Neural-network predictions for materials that may not exist (not calculations).

When C6N42P52 glass (mass density 2.501 g cm⁻³) is calculated with ML-r2SCAN+rVV10 (remark: a learned potential made the glass), the Young's modulus is 161 GPa.
We ran ML-r2SCAN with HSE06 band edges on Mg on In's site in AgInO2 (R-3m) (remark: further charges may be stable) and found that its (0/1-) level relative to the valence band maximum is 0.20 eV.
When Ge2La2Mg (R3m) is calculated with ML-r²SCAN, the shear modulus is 40.5 GPa.
We ran ML-r2SCAN+rVV10 on AlScTe3(001) (P-1) and found that its ionization potential is 5.56 eV.
We ran ML-r²SCAN on CoCr3S2Se4 (P3) and found that its formation enthalpy is -0.75 eV atom⁻¹.
We ran ML-r2SCAN+U on HfV3O9 (Ama2) and found that its shear modulus is 27.2 GPa.
We ran ML-r²SCAN on Sn-doped Rh at 700 K and found that its grain-boundary segregation free energy ΔG_seg is -0.53 eV.
We ran ML-r2SCAN+rVV10 with HSE06 band edges on Pm-3m HfRu(100) on R3m GeTe(11-20) (remark: this method failed a lab check) and found that its Φ_Bn is 0.58 eV.
We ran ML-HSE on FeNa2O7V2 (R3) and found that its predicted VBM–CBM gap is 2.16 eV.
We ran ML-r2SCAN+rVV10 on HfZrAlOxNy glass (Hf:Zr:Al = 59:36:5, O:N = 50:50) (remark: a learned potential made the glass) and found that its energy of formation from the elements is -2.65 eV atom⁻¹.
We ran ML-r²SCAN on Cl-doped W at 450 K and found that its grain-boundary segregation free energy ΔG_seg is -2.81 eV.
We ran ML-HSE on AgDyO2 (R-3m) (remark: 4f levels left out) and found that its predicted VBM–CBM gap is 3.77 eV.
We ran ML-HSE on an O dopant on a S site (OS) in SSe3Si2 (Cm) (remark: further charges may be stable) and found that its (0/1-) level relative to the valence band maximum is 2.95 eV.
We ran ML-r2SCAN+rVV10 on bcc Cr(110) grown on fcc Au(111) (remark: this method failed a lab check) and found that its ideal work of separation is 3.57 J/m².
We ran ML-r2SCAN+rVV10 with HSE06 band edges on the monoclinic V2O5(001)/tetragonal CuAlS2(110) heterojunction and found that its VBO (V2O5 relative to CuAlS2) is -1.82 eV.
We ran ML-r²SCAN on Gd2MgHfO6 (P21/m) and found that its effective mass of electrons is 4.9 mₑ.
We ran ML-r2SCAN with HSE06 band edges on a Nd antisite on the Sb site (NdSb) in GeNdO6Sb (P312) (remark: further charges may be stable; 4f levels left out) and found that its (0/1-) level relative to the valence band maximum is 1.68 eV.
When cubic YPt3(111) grown on hexagonal WC(11-20) is calculated with ML-r2SCAN+rVV10 (remark: this method failed a lab check), the ideal work of separation is 4.27 J/m².
When a VS2 contact to ZrSe3 monolayer is calculated with ML-r2SCAN+rVV10 with HSE06 band edges (remark: this method failed a lab check), the Φ_Bn is 0.90 eV.
We ran ML-r2SCAN+rVV10 on β′-NbRu(101) grown on rhombohedral Tl2O(0001) (remark: this method failed a lab check) and found that its ideal work of separation is 1.42 J/m².
When a neutral In vacancy (VIn) in In2O6W (P4_2/mnm) (indium chemical potential at its upper limit) is calculated with ML-r2SCAN+U, the formation energy is 8.69 eV.
We ran ML-r²SCAN on BaLa6Pt6(10-11) (P-6m2) and found that its specific surface energy is 0.84 J/m².
We ran ML-r²SCAN on AgSnY (F-43m) and found that its bulk modulus B_0 is 75 GPa.
We ran ML-r²SCAN on the (110) surface of Ti5FeSb2 (I4/mcm) and found that its specific surface energy is 1.23 J/m².